# Estimates from a network trained on simulations for possibly hypothetical materials (not simulated directly)

* hexagonal Al8BeMg3S16 in P63mc: ML-r2SCAN shear modulus 42.4 GPa
* orthorhombic Ba2SiS4 in Ama2, (010) slab, from the bulk band edges: ML-HSE06 valence band maximum below the vacuum level 4.85 eV
* triclinic Cu2Mn3CrP6O24 in P1: ML-r2SCAN+U effective mass of holes 7.0 m₀
* monoclinic W2BaTeO9 in P21, La_Ba center: ML-DD-RSH-CAM (remark: further charges may be stable) (1+/0) donor level above the valence band 4.48 eV
* amorphous Al0.7Si0.3O1.2N0.3 on InGaP2: ML-r2SCAN with hybrid band edges (remark: a learned potential made the glass; this method failed a lab check) CBO (insulator minus the semiconductor) 2.51 eV
* amorphous SiO2/HfO2 gate stack with 75% Yb–25% Tc oxide dipole layer: ML-r2SCAN (remark: a learned potential made the glass; this method failed a lab check; the HfO2 is largely crystalline) Vth change -0.206 V
* hexagonal AgRa in P63/mmc, (0001) slab: ML-r2SCAN+rVV10 vacuum work function 2.41 eV
* tetragonal BaHfN2 (001) grown on rhombohedral perovskite CsGeI3 (11-20): ML-r2SCAN+rVV10 (remark: this method failed a lab check) work of separation W_sep 0.32 J m-2
* cubic AgIrBaH6 in F-43m: ML-r2SCAN εs 11.5
* amorphous Si-Zr-B-O (cation ratio Si:Zr:B = 67:21:12): ML-r2SCAN (remark: a learned potential made the glass) static relative permittivity εr 5.70
* orthorhombic Al3Ru2Sr in Cmcm: ML-r2SCAN formation enthalpy -0.50 eV/atom
* rhombohedral Hg3Sn3Cd2Al6Se14 in R-3m: ML-DD-RSH-CAM with spin-orbit coupling predicted bandgap 1.20 eV
* orthorhombic SrMg3GeB2Pt3 in Pmm2: ML-r2SCAN shear modulus 50 GPa
* bilayer NbTe2: ML-r2SCAN+rVV10 (remark: this method failed a lab check) ideal work of separation 0.452 J m-2
* tetragonal Pd6LaLiB in P4/nmm: ML-r2SCAN shear modulus 47.5 GPa
* tetragonal Pt2Si (112) deposited on zircon GdVO4 (110): ML-r2SCAN+rVV10 with HSE06 band edges (remark: this method failed a lab check; 4f levels left out) Schottky barrier to the conduction band 0.60 eV